Estimated by a model fitted to DFT

With ML-predicted r2SCAN+rVV10, we obtain for La(001) on ZrO2(110) (polar orthorhombic hafnia structure) (remark: this method failed a lab check: a work of adhesion's change between two substrates) a work of separation W_sep of 1.79 J/m2. With ML-predicted r2SCAN+rVV10, we obtain for V(110) in contact with Sr-ended SrZrO3(010) (remark: this method failed a lab check: a work of adhesion's change between two substrates) a work of separation W_sep of 1.47 J/m2. With ML-predicted r2SCAN+rVV10, we obtain for NiSb(0001) on top of RbLaS2(0001) (remark: this method failed a lab check: work of separation) a work of separation W_sep of 0.25 J/m2. With ML-predicted r2SCAN+rVV10, we obtain for orthorhombic BaTiO3(010) on top of Tl2PtCl6(110) a work of separation W_sep of 0.39 J/m2. With ML-predicted r2SCAN+rVV10, we obtain for R-3 CaPdF6(01-12) on P63/mmc InGaO3(0001) a work of separation W_sep of 0.92 J/m2. With ML-predicted r2SCAN+rVV10, we obtain for cubic TaN(100) on top of BaSnO3(100) (remark: this method failed a lab check: work of separation) a work of separation W_sep of 2.64 J/m2. Calculations on BaNiO3(11-20) on top of RbCl(100) with ML-predicted r2SCAN+rVV10 yield a work of separation W_sep of 0.65 J/m2. Calculations on Hf3Si2(100) on top of Rb2PtCl6(100) with ML-predicted r2SCAN+rVV10 (remark: this method failed a lab check: work of separation) yield a work of separation W_sep of 1.01 J/m2. With ML-predicted r2SCAN+rVV10, we obtain for I41/amd Sn(100) on R-3 CaPtF6(01-12) (remark: this method failed a lab check: work of separation) a work of separation W_sep of 0.73 J/m2. Calculations on I4/mmm TiGa3(001) on I4/mmm Gd2BiO2(103) with ML-predicted r2SCAN+rVV10 yield a work of separation W_sep of 1.71 J/m2. Calculations on Pca21 HfO2(110) on R-3m B(01-12) with ML-predicted r2SCAN+rVV10 yield a work of separation W_sep of 2.66 J/m2. With ML-predicted r2SCAN+rVV10, we obtain for Rh(111) in contact with V-ended V3Si(001) (remark: this method has passed no lab check, and failed one on pairs that react) a work of separation W_sep of 5.03 J/m2. With ML-predicted r2SCAN+rVV10, we obtain for ScB2(10-11) on top of V6Si5(010) a work of separation W_sep of 3.71 J/m2. With ML-predicted r2SCAN+rVV10, we obtain for Ir(111) on K-ended KMgF3(001) (cubic perovskite structure) (remark: this method failed a lab check: a work of adhesion's change between two substrates) a work of separation W_sep of 0.41 J/m2. With ML-predicted r2SCAN+rVV10, we obtain for AlB2-type YSi2(11-20) on top of Co2FeGa(111) a work of separation W_sep of 4.18 J/m2. With ML-predicted r2SCAN+rVV10, we obtain for CrSi2(10-10) on top of ScPdSb(110) a work of separation W_sep of 2.97 J/m2. Calculations on ZrSe3(001) on top of AcOCl(001) with ML-predicted r2SCAN+rVV10 yield a work of separation W_sep of 0.34 J/m2. Calculations on ZrTe(10-10) on top of Y2MoO6(010) with ML-predicted r2SCAN+rVV10 (remark: this method failed a lab check: work of separation) yield a work of separation W_sep of 0.93 J/m2. Calculations on AuSn(10-10) on top of KNdS2(0001) with ML-predicted r2SCAN+rVV10 (remark: this method failed a lab check: work of separation) yield a work of separation W_sep of 0.44 J/m2. With ML-predicted r2SCAN+rVV10, we obtain for DyH2(111) on top of LiC(101) (remark: this method failed a lab check: work of separation) a work of separation W_sep of 0.78 J/m2. Calculations on Ni5Ge3(110) on top of FeP2(010) with ML-predicted r2SCAN+rVV10 (remark: this method failed a lab check: work of separation) yield a work of separation W_sep of 2.41 J/m2. With ML-predicted r2SCAN+rVV10, we obtain for Cmcm V2B3(010) on R-3m LiRhO2(0001) (remark: this method failed a lab check: work of separation) a work of separation W_sep of 1.5 J/m2. With ML-predicted r2SCAN+rVV10, we obtain for Os(10-10) on top of LiI(111) (remark: this method failed a lab check: work of separation) a work of separation W_sep of 0.83 J/m2. Calculations on ThNi2(0001) on top of SnSe(100) [Pnma] with ML-predicted r2SCAN+rVV10 (remark: this method failed a lab check: work of separation) yield a work of separation W_sep of 1.94 J/m2.